## C40H26Cs2O8 in C2/c, (100) surface, from the bulk band edges
ML-r²SCAN+rVV10 results
ionization energy: 4.8 eV